Surrogate-model predictions

crystal  functional  remark  work of separation [J/m²]
Fm-3m Pb(100) on I4/mmm Pr2O2Te(101)  ML-predicted r2SCAN+rVV10  this method failed a lab check: work of separation  0.58
film of Yb(111) on KNbO3(010)  ML-predicted r2SCAN+rVV10  this method failed a lab check: work of separation  1.67
film of CaF2(110) on SnS(100)  ML-predicted r2SCAN+rVV10  -  0.4
Cr(110) on a SnO2(100) (rutile type) substrate  ML-predicted r2SCAN+rVV10  this method failed a lab check: a work of adhesion's change between two substrates  3.97
film of Pt(111) on Sb2Te2Se(0001)  ML-predicted r2SCAN+rVV10  this method failed a lab check: work of separation  1.35
film of RbErS2(0001) on PbTi3O7(001)  ML-predicted r2SCAN+rVV10  -  0.69
film of Cu2SnTe3(121) on Tc(10-11)  ML-predicted r2SCAN+rVV10  -  2.66
film of TiB2(10-11) on Hf(0001)  ML-predicted r2SCAN+rVV10  -  4.76
Cd(0001) on a S-terminated Ti2SC(0001) (211 MAX type) substrate  ML-predicted r2SCAN+rVV10  this method has passed no lab check, and failed one on pairs that react  1.22
I41/amd Mo2N(001) on P42/mnm RuO2(110)  ML-predicted r2SCAN+rVV10  -  2.94
film of tetragonal ZrO2(001) on Cu2ZnSnS4(100)  ML-predicted r2SCAN+rVV10  -  0.53
Pm-3m CoGa(110) on R3m GeTe(11-20)  ML-predicted r2SCAN+rVV10  this method failed a lab check: work of separation  1.57
film of SrZnF4(001) on TbN(100)  ML-predicted r2SCAN+rVV10  -  1.05
film of ScPd3(110) on Co2B(110)  ML-predicted r2SCAN+rVV10  -  3.38
Zr(0001) on a ZnF2(100) (rutile type) substrate  ML-predicted r2SCAN+rVV10  this method has passed no lab check, and failed one on pairs that react  2.9
film of Li3NbO4(100) on La2TiO5(100)  ML-predicted r2SCAN+rVV10  -  1.04
film of SiC2N4(111) on RbHoSe2(10-14)  ML-predicted r2SCAN+rVV10  -  0.78
film of In(001) on SrRuO3(010)  ML-predicted r2SCAN+rVV10  -  1.68
film of Mo2B(101) on Ir3Si4(100)  ML-predicted r2SCAN+rVV10  -  4.8
film of BiF3(010) on BeO(10-10)  ML-predicted r2SCAN+rVV10  -  0.77
film of Gd2BiO2(101) on Hf2Te(001)  ML-predicted r2SCAN+rVV10  -  1.19
film of Cr2AlC(0001) on Mo3Ga(110)  ML-predicted r2SCAN+rVV10  -  5.1
Fd-3m PrPt2(110) on Fd-3m ZrW2(100)  ML-predicted r2SCAN+rVV10  -  4.43
film of CoSi(100) on TaB2(10-12)  ML-predicted r2SCAN+rVV10  -  3.73
AgMg(110) on a MgWO4(−111) (wolframite type) substrate  ML-predicted r2SCAN+rVV10  this method failed a lab check: a work of adhesion's change between two substrates  0.89
film of TiC(100) on ZnIn2Te4(001)  ML-predicted r2SCAN+rVV10  this method failed a lab check: work of separation  0.9
film of V(100) on AuZn(100)  ML-predicted r2SCAN+rVV10  -  3.52
film of Ni3N(10-11) on WSi2(101)  ML-predicted r2SCAN+rVV10  -  5.2
film of cubic TaN(100) on Bi(01-12)  ML-predicted r2SCAN+rVV10  -  1.13
Au(001) on VSi2(11−21) (C40 structure)  ML-predicted r2SCAN+rVV10  this method has passed no lab check, and failed one on pairs that react  2.72
film of SrO2(001) on Cu3NbS4(100)  ML-predicted r2SCAN+rVV10  -  0.6
film of hexagonal NbN(10-12) on Li2CeP2(0001)  ML-predicted r2SCAN+rVV10  this method failed a lab check: work of separation  2.33